Surrogate-model predictions

ML-HSE06 gives a F dopant on a C site neighboring a Cl dopant on a C site in 4H-carborundum a complex binding energy for (Cl_C–F_C)^{+3} from Cl_C^{+2} + F_C^{+1} (energy cost of separating the pair) of 0.51 eV.
estimated HSE06 gives a Sn self-interstitial neighboring a Mg dopant on a Sn site in rutile tin(IV) oxide (P42/mnm) a complex binding energy for (Mg_Sn–Sn_i)^{+2} from Mg_Sn^{-2} + Sn_i^{+4} (energy cost of separating the pair) of 4.97 eV.
ML-predicted HSE06 gives a N self-interstitial neighboring a Li dopant on a Ga site in wurtzite gallium mononitride a complex binding energy for (Li_Ga–N_i)^{0} from Li_Ga^{-1} + N_i^{+1} (energy cost of separating the pair) of 2.67 eV.
ML-HSE06 predicts that Sn on Ti's site next to Ti on O's site in anatase TiO2 (I41/amd) has a complex binding energy for (Sn_Ti–Ti_O)^{+6} from Sn_Ti^{0} + Ti_O^{+6} (energy cost of separating the pair) of 0.23 eV.
estimated HSE06 predicts that interstitial F next to interstitial Mn in hexagonal La2O3 (P-3m1) has a complex binding energy for (F_i–Mn_i)^{0} from F_i^{-1} + Mn_i^{+1} (energy cost of separating the pair) of 0.47 eV.
estimated HSE06 gives a Co interstitial defect neighboring substitutional S in germanium-I a complex binding energy for Fermi energy at the valence band edge (energy cost of separating the pair) of -0.01 eV.
ML-predicted HSE06 gives a Co interstitial defect neighboring a Sn dopant on a Hf site in ferroelectric orthorhombic hafnium(IV) oxide a complex binding energy for (Sn_Hf–Co_i)^{-2} from Sn_Hf^{-2} + Co_i^{0} (energy cost of separating the pair) of 0.6 eV.
ML-HSE06 predicts that a Si dopant on a B site neighboring a Fe dopant on a B site in cubic boron monoarsenide has a complex binding energy for (Fe_B–Si_B)^{+2} from Fe_B^{+1} + Si_B^{+1} (energy cost of separating the pair) of -0.26 eV.
estimated HSE06 predicts that Re on In's site next to S on O's site in bixbyite In2O3 (Ia-3) has a complex binding energy for Fermi energy at mid-gap (energy cost of separating the pair) of -0.47 eV.
estimated HSE06 gives Li on Zr's site next to N on O's site in HfZrO4 (Pc) (an ordered alloy) a complex binding energy for (Li_Zr–N_O)^{-1} from Li_Zr^{-3} + N_O^{+2} (energy cost of separating the pair) of 2.06 eV.
surrogate HSE06 predicts that a Ti dopant on a Ga site neighboring a Na dopant on a Ga site in monoclinic InGaZnO4 (indium gallium zinc oxide) (P2/m) (alloy in an ordered configuration) has a complex binding energy for (Na_Ga–Ti_Ga)^{+1} from Na_Ga^{0} + Ti_Ga^{+1} (energy cost of separating the pair) of 0.31 eV.
surrogate HSE06 gives O on As's site next to W on Ga's site in zinc-blende GaAs (F-43m) a complex binding energy for (O_As–W_Ga)^{0} from O_As^{-1} + W_Ga^{+1} (energy cost of separating the pair) of 1.33 eV.
ML-HSE06 predicts that a P dopant on a Te site neighboring an Al dopant on a Cd site in zinc-blende cadmium(II) telluride (F-43m) has a complex binding energy for (Al_Cd–P_Te)^{0} from Al_Cd^{+1} + P_Te^{-1} (energy cost of separating the pair) of 0.56 eV.
surrogate HSE06 gives a N dopant on a Sb site neighboring a Ge dopant on a Ga site in cubic gallium(III) antimonide a complex binding energy for (Ge_Ga–N_Sb)^{+1} from Ge_Ga^{+1} + N_Sb^{0} (energy cost of separating the pair) of -0.12 eV.
ML-predicted HSE06 predicts that a Ge dopant on an Al site neighboring an As dopant on a N site in w-aluminium nitride has a complex binding energy for (As_N–Ge_Al)^{-1} from As_N^{0} + Ge_Al^{-1} (energy cost of separating the pair) of 0.9 eV.
estimated HSE06 gives a C dopant on a Zr site neighboring an Al dopant on a Zr site in monoclinic zirconium(IV) oxide a complex binding energy for (Al_Zr–C_Zr)^{-3} from Al_Zr^{-1} + C_Zr^{-2} (energy cost of separating the pair) of 0.27 eV.